All values below are estimates from a machine-learned model of what the named method would give, not calculations or measurements. Some random noise has been added.

For a system consisting of a defect pair in 4H-SiC with one Sb atom in place of a host C atom next to H substituting for C, the ML-estimated HSE06 complex binding energy (sum of the two neutral formation energies minus that of the neutral pair) is about 3.55 eV.
In the case of cubic BN with Nb at an interstitial site sitting right next to one Cu atom in place of a host B atom, the binding energy (separated minus paired, all defects neutral) from ML-estimated HSE06 is 5.2 eV.
For N occupying one O site next to the As_O substitutional defect in litharge-type SnO, the pair stabilization energy (energy saved by combining two neutral defects into a neutral complex) expected from ML-estimated HSE06 is 0.23 eV.
The ML-estimated HSE06 prediction for the neutral-pair binding energy of wurtzite ZnO containing an interstitial Cl atom and a single Li interstitial as nearest neighbours is 2.6 eV.
Here the defect-pair binding energy (all species neutral, positive for attraction) for the Ta interstitial paired with one Ta atom in place of a host Zn atom at nearest-neighbour distance in ZnS is given by ML-estimated HSE06 as about 2.0 eV.
Note on a vacancy on the O sublattice in litharge-type SnO after capturing one Pt atom in an interstitial position: complex binding energy (sum of the two neutral formation energies minus that of the neutral pair) with ML-estimated HSE06 is about 1.77 eV.
According to ML-estimated HSE06, the pair binding energy (energy of the isolated neutral defects minus that of the neutral pair) for a defect pair in bulk hexagonal BN with an interstitial vanadium atom next to a single Se atom replacing N equals about 1.2 eV.
The ML-estimated HSE06 number for the pair binding energy (neutral charge states, negative if unbound) of the first-neighbour pair formed by an extra W atom between lattice sites and Ta occupying one Si site in zircon, ZrSiO4 is 0.5 eV.
